Predictions of a model fitted to DFT for possibly hypothetical materials.

formula	symmetry	case	method	remark	result
BaSrCa2Br4F4	P2/c	-	ML-r2SCAN+rVV10	-	directionally averaged lattice thermal conductivity κ_l at 300 K for a monoisotopic composition (Peierls–Boltzmann equation, r2SCAN) 1.1 W/m-K
Hg1 Pt35 S36	Pmmm, #47	neutral platinum monovacancy, under platinum-rich conditions	ML-r2SCAN+rVV10	-	E_f 1.1 eV
Fe(110) on SrO(110) (rock salt structure)	-	-	ML-r2SCAN+rVV10 with HSE06 band edges	-	n-SBH 1.2 eV
amorphous Ta68B27Co5	-	-	ML-r²SCAN	a learned potential made the glass	formation energy E_f -0.2 eV atom⁻¹
amorphous SiO2/HfO2 with an oxide layer of 75% Mo and 25% Tm	-	-	ML-r²SCAN	a learned potential made the glass; this method failed a lab check; the HfO2 is largely crystalline	gate threshold voltage shift -0.18 V
Ag2 O8 Sr5	Immm, #71	(112) face	ML-r²SCAN	-	E_surf 0.9 J/m^2
Au3Zn8	C2/m	Au and Zn on each other's sites, charge: 0	ML-r²SCAN	-	formation energy of a close antisite pair 0.0 eV
Cu2 Ge3 Nb2 O12	C2, #5	-	ML-HSE06	without LO-TO splitting	highest Γ-point phonon frequency 945 cm⁻¹
BeSn2Si2O7	P-421m	(100) surface	ML-r²SCAN	-	E_vac − E_VBM 6.0 eV
amorphous Fe47B24Co29	-	-	ML-r²SCAN	a learned potential made the glass	mass density (ρ) 7.6 g/cm³
CHF2KO4S2	P21/c	Cl on S's site	ML-HSE06	further charges may be stable	E(+/0) - E_VBM 2.6 eV
F1 Li5 O12 V4	P2_1, #4	-	ML-r2SCAN+rVV10	-	ΔH_f -2.6 eV atom⁻¹